Calculated results with some random noise added

approximate r2SCAN predicts that Cu_i migration in HfO2 (Pca2_1, orthorhombic) (polar orthorhombic, 2+ charge state, unpaired electrons: 1) has a migration barrier (along [0 0 1]) of 1.93 eV.